Rough figures, taken from calculations and perturbed at random.

The E_seg (relative to bulk Si₀.₅Ge₀.₅) that approximate DFT-r2SCAN assigns to Li as an interstitial at the interface of Si0.5Ge0.5 on Si(110) (1.19×10¹⁴ per cm²) (remark: the alloy is an ordered stand-in) is about 0.02 eV.
For reference, the approximate DFT-HSE06 E_seg (relative to bulk Al₀.₂₅Ga₀.₇₅N) for phosphorus occupying the nitrogen site at the boundary between the Al₀.₂₅Ga₀.₇₅N layer and the underlying GaN(0001) (2.85×10¹⁴ per cm²) is -0.28 eV.
Result for gallium substituted for germanium or silicon at the interface of Si₀.₇₅Ge₀.₂₅ grown on Si(001) (0.84×10¹⁴ per cm²) (remark: the alloy is an ordered stand-in), approximate DFT-r2SCAN level, dopant segregation energy (interface minus Si bulk): about -0.13 eV.
The table lists the approximate DFT-r2SCAN E_seg (relative to bulk AlAs) for antimony occupying the arsenic site at the boundary between the AlAs layer and the underlying GaAs(001) (1.56×10¹⁴ per cm²) as about -0.32 eV.
Approximate DFT-HSE06 E_seg (relative to bulk GaAs) for interstitial H at the AlAs/GaAs(001) interface (1.56×10¹⁴ per cm²) (remark: a nearly equal site gives another shift): -0.08 eV.
Note that the approximate DFT-r2SCAN E_seg (relative to bulk In₀.₅Ga₀.₅As) for Sc_Al, Sc_Ga or Sc_In at the In₀.₅Al₀.₅As/In₀.₅Ga₀.₅As(001) interface (0.72×10¹⁴ per cm²) is about -0.04 eV.
The short answer is that the approximate DFT-HSE06 dopant segregation energy (interface minus Ge bulk) for substitutional Tl on Ge or Si sites at the Ge/Si₀.₂₅Ge₀.₇₅(001) interface (1.59×10¹⁴ per cm²) (remark: the alloy is an ordered stand-in) is -0.06 eV.
We report the approximate DFT-r2SCAN E_seg (relative to bulk Al₀.₂₅Ga₀.₇₅As) for a substitutional Be impurity (Al or Ga site) at the Al₀.₂₅Ga₀.₇₅As/GaAs(001) interface (1.56×10¹⁴ per cm²) as 0.0 eV.
Result for interstitial Cu at the In₀.₂₅Ga₀.₇₅As/GaAs(001) interface (1.56×10¹⁴ per cm²), approximate DFT-HSE06 level, E_seg (relative to bulk GaAs): about -0.15 eV.
The approximate DFT-r2SCAN result for the E_seg (relative to bulk In₀.₂₅Ga₀.₇₅N) of antimony occupying the nitrogen site at the boundary between the In₀.₂₅Ga₀.₇₅N layer and the underlying GaN(0001) (2.85×10¹⁴ per cm²) is -0.1 eV.
At the approximate DFT-r2SCAN level, the E_seg (relative to bulk InP) for a substitutional N impurity (As or P site) at the In₀.₅Ga₀.₅As/InP(001) interface (1.43×10¹⁴ per cm²) is about 0.00 eV.
The E_seg (relative to bulk Si₀.₅Ge₀.₅) obtained with approximate DFT-r2SCAN for lead substituted for germanium or silicon at the interface of Si₀.₅Ge₀.₅ grown on Si(111) (0.65×10¹⁴ per cm²) (remark: the alloy is an ordered stand-in) is -0.17 eV.
